crystal	theory	remark	valence offset (film less substrate) [eV]
Fm-3m PbSe(100) on I-42d CuAlS2(101)	ML-r²SCAN+rVV10 with HSE06 band edges	-	0.70
cubic ZnTe(110)/tetragonal CuBS2(101) heterointerface	ML-r²SCAN+rVV10 with HSE06 band edges	-	0.26
tetragonal CdAs2(110)/cubic PbF2(110) heterointerface	ML-r²SCAN+rVV10 with HSE06 band edges	-	3.25
F-43m ZnTe(111)B on P21/c Ba2Bi2O5(100)	ML-r²SCAN+rVV10 with HSE06 band edges	-	1.39
Fm-3m K2SnCl6(100) on I4/mmm Ba2ZrS4(001)	ML-r²SCAN+rVV10 with HSE06 band edges	-	-2.30
Fd-3m MgAl2O4(111) on F-43m BeTe(110), fit 2	ML-r²SCAN+rVV10 with HSE06 band edges	-	-2.79
tetragonal HfSiO4(101)/cubic CdO(100) heterointerface	ML-r²SCAN+rVV10 with HSE06 band edges	-	-0.76
cubic Gd2O3(110)/orthorhombic NdGaO3(100) heterointerface	ML-r²SCAN+rVV10 with HSE06 band edges	4f levels left out	0.61
cubic K2SiF6(111)/cubic GaP(111)B heterointerface	ML-r²SCAN+rVV10 with HSE06 band edges	-	-5.92
tetragonal SrO2(001)/TlGaP2(001) (P-4m2) [zincblende (100)] heterointerface	ML-r²SCAN+rVV10 with HSE06 band edges	-	-2.01
orthorhombic SrN6(001)/cubic CaSe(100) heterointerface	ML-r²SCAN+rVV10 with HSE06 band edges	-	-2.15
cubic KCl(100)/cubic ZnS(100) heterointerface	ML-r²SCAN+rVV10 with HSE06 band edges	-	-2.36
P-3m1 MgO2H2(0001) on I-4 ZnIn2Se4(100)	ML-r²SCAN+rVV10 with HSE06 band edges	-	1.00
tetragonal InGaP2(112) [zincblende (110)]/cubic AlSb(110) heterointerface	ML-r²SCAN+rVV10 with HSE06 band edges	-	-0.33
cubic C(100)/hexagonal InGaO3(10-12) heterointerface	ML-r²SCAN+rVV10 with HSE06 band edges	-	2.22
cubic Cu3TaS4(100)/cubic RuS2(100) heterointerface	ML-r²SCAN+rVV10 with HSE06 band edges	-	-0.07
I-42m Cu2CdSnS4(001) on P4mm BaTiO3(100)	ML-r²SCAN+rVV10 with HSE06 band edges	-	1.52
P63mc CdS(0001)A on Pnma Sr2Si(100)	ML-r²SCAN+rVV10 with HSE06 band edges	-	-1.78
P63/mmc MnTe(11-20) on R-3m Sb2Te2Se(0001)	ML-r²SCAN+rVV10 with HSE06 band edges	-	-0.02
Pnma MoO3(100) on R3m ZrCl2(0001)	ML-r²SCAN+rVV10 with HSE06 band edges	-	-2.87
rhombohedral BaTiO3(11-20)/tetragonal MgGeAs2(100) heterointerface	ML-r²SCAN+rVV10 with HSE06 band edges	-	-3.26
cubic AlP(110)/rhombohedral Sb2Te2Se(0001) heterointerface	ML-r²SCAN+rVV10 with HSE06 band edges	-	-1.03
P-4m2 Si3Ge(110) [diamond structure (100)] on Cmcm Sr2Ta2O7(010)	ML-r²SCAN+rVV10 with HSE06 band edges	-	3.85
cubic CsH(100)/tetragonal CuInS2(110) heterointerface	ML-r²SCAN+rVV10 with HSE06 band edges	-	-0.21
tetragonal Ag2BaGeS4(110)/SiC(110) (F-43m) heterointerface	ML-r²SCAN+rVV10 with HSE06 band edges	-	0.88
Pna21 ZnSiN2(010) on Fd-3m Gd2Ti2O7(100)	ML-r²SCAN+rVV10 with HSE06 band edges	4f levels left out	1.45
trigonal Pd3P2S8(0001)/rhombohedral KBrO3(11-20) heterointerface	ML-r²SCAN+rVV10 with HSE06 band edges	-	0.06
Pn-3m Cu2O(110) on Imma MgB7(010)	ML-r²SCAN+rVV10 with HSE06 band edges	-	-0.33
tetragonal ZrO2(100)/monoclinic ZnSiO3(100) heterointerface, coincidence cell 3	ML-r²SCAN+rVV10 with HSE06 band edges	-	0.32
cubic GaSb(110)/cubic Li2Te(110) heterointerface	ML-r²SCAN+rVV10 with HSE06 band edges	-	1.62
monoclinic Al2Ge2O7(11-1)/tetragonal SnO2(100) heterointerface	ML-r²SCAN+rVV10 with HSE06 band edges	-	0.17
R-3m Bi2GeTe4(0001) on Pm-3m Rb3AuO(110), fit 2	ML-r²SCAN+rVV10 with HSE06 band edges	-	-0.45